Surrogate-model predictions

CaWO₄(001)/HoN(100) was studied in ML-r2SCAN+rVV10, where its work of separation equals 0.78 J/m^2.
Within ML-r2SCAN+rVV10, I4/mmm VNi3(001) on I41/amd MoB(001) is found to have a work of separation of 5.86 J/m^2.
Within ML-r2SCAN+rVV10, I41/amd WB(001) on P6/mmm ScB2(0001) is found to have a work of separation of 4.81 J/m^2.
Co₂MnSi(111)/TiO₂(101) (I4₁/amd) was studied in ML-r2SCAN+rVV10 (remark: this method failed a lab check: work of separation), where its work of separation equals 1.7 J/m^2.
LiCl(100)/InGaP₂(001) [zincblende (100)] was studied in ML-r2SCAN+rVV10, where its work of separation equals 0.26 J/m^2.
Cu(111) on W2C(111) (ζ-Fe2N structure) was studied in ML-r2SCAN+rVV10 (remark: this method has passed no lab check, and failed one on pairs that react), where its work of separation equals 3.15 J/m^2.
Within ML-r2SCAN+rVV10, Zr(101̄0)/ZrPtGe(101) is found to have a work of separation of 3.91 J/m^2.
Within ML-r2SCAN+rVV10, Cmce CoGe2(111) on Fm-3m Li2Te(111) (remark: this method failed a lab check: work of separation) is found to have a work of separation of 0.42 J/m^2.